Machine-learning estimates, not calculations

With estimated DFT-HSE06, we obtain for Na_C–Si_C in 4H-carborundum a binding energy (positive if they attract) (Na_C(-2) + Si_C(0) → Na_C–Si_C(-2)) of 0.32 eV. With surrogate DFT-HSE06, we obtain for Mo_Zn–V_Zn in wurtzite zinc monoxide (space group No. 186) a binding energy (positive if they attract) (between neutral defects) of 4.74 eV. Calculations on In_Ga–Ta_Ga in cubic gallium monophosphide with ML-estimated DFT-HSE06 yield a binding energy (positive if they attract) (In_Ga(0) + Ta_Ga(+2) → In_Ga–Ta_Ga(+2)) of 0.03 eV. With ML-predicted DFT-HSE06, we obtain for S_Ge–Oᵢ in diamond-cubic germanium (space group No. 227) a binding energy (positive if they attract) (S_Ge(+1) + O_i(0) → S_Ge–O_i(+1)) of 0.47 eV. Calculations on V_O–Beᵢ in rutile (titanium(IV) oxide) with ML-DFT-HSE06 yield a binding energy (positive if they attract) (between neutral defects) of 0.39 eV. With estimated DFT-HSE06, we obtain for Br_O–Sn_Ge in tetragonal germanium(IV) oxide a binding energy (positive if they attract) (Br_O(+1) + Sn_Ge(0) → Br_O–Sn_Ge(+1)) of -0.21 eV. Calculations on La_Ga–Ta_In in indium gallium zinc oxide (space group No. 10) (an ordered alloy) with ML-DFT-HSE06 yield a binding energy (positive if they attract) (Fermi level at the valence band's top) of -0.16 eV. With ML-estimated DFT-HSE06, we obtain for S_N–Y_Ga in wurtzite gallium mononitride (space group No. 186) a binding energy (positive if they attract) (between neutral defects) of -0.15 eV. Calculations on Al_In–Nᵢ in bixbyite diindium trioxide (space group No. 206) with ML-predicted DFT-HSE06 yield a binding energy (positive if they attract) (Al_In(0) + N_i(0) → Al_In–N_i(0)) of 0.55 eV. Calculations on Lu_Hf–V_Hf in o-hafnium(IV) oxide (space group No. 29) with ML-predicted DFT-HSE06 yield a binding energy (positive if they attract) (Lu_Hf(-1) + v_Hf(0) → Lu_Hf–v_Hf(-1)) of 0.32 eV. Calculations on Al_Si–N_O in α-quartz silicon(IV) oxide (space group No. 154) with ML-predicted DFT-HSE06 yield a binding energy (positive if they attract) (between neutral defects) of 1.55 eV. With ML-predicted DFT-HSE06, we obtain for Fᵢ–Naᵢ in monoclinic zirconium(IV) oxide a binding energy (positive if they attract) (Fermi level at the conduction band's bottom) of 0.47 eV.